a RbDyS₂(101̄4) (R3̄m)/CaO₂(001) (I4/mmm) junction was studied in ML-r²SCAN+rVV10 (remark: this method failed a lab check), where its W_sep equals 0.5 J/m^2. RaCoMoO₆ (P312, #149) was studied in ML-r²SCAN+U, where its ΔH_f equals -2.0 eV per atom. Cu6IrO8 (Immm) was studied in ML-DFT-r2SCAN, where its modulus of rigidity equals 37 GPa. 1L-GaS contacted by Ti(101̄1) was studied in ML-r²SCAN+rVV10 with HSE06 band edges (remark: this method failed a lab check), where its electron barrier height equals 1.7 eV. the GaAsSb (Sb fraction 0.3125)/ZnMgSe (Zn fraction 0.1875) interface on a (001) CdTe substrate was studied in ML-HSE06 + spin-orbit coupling (remark: this method failed a lab check), where its ΔE_c (Zn₀.₁₈₇₅Mg₀.₈₁₂₅Se relative to GaAs₀.₆₈₇₅Sb₀.₃₁₂₅) equals 0.9 eV. the Ba₀.₅Pb₀.₅TiO₃/CaHf₀.₂₅Sn₀.₇₅O₃ interface on a (001) LSAT substrate was studied in an ML model of a dielectric-dependent hybrid + spin-orbit coupling (remark: this method failed a lab check), where its ΔE_v (Ba₀.₅Pb₀.₅TiO₃ relative to CaHf₀.₂₅Sn₀.₇₅O₃) equals 1.8 eV. Within ML-r²SCAN+rVV10 with HSE06 band edges, a fluorine atom occupying a selenium lattice site in GaSe (R3m, #160) (remark: further charges may be stable) is found to have an ε(+/0) − E_v of 0.7 eV. a BaAl₂O₄(101̄0) (P6₃22)/Ba₄Sb₂O(101) (I4/mmm) junction was studied in ML-r²SCAN+rVV10 (remark: this method failed a lab check), where its W_sep equals 1.7 J/m^2.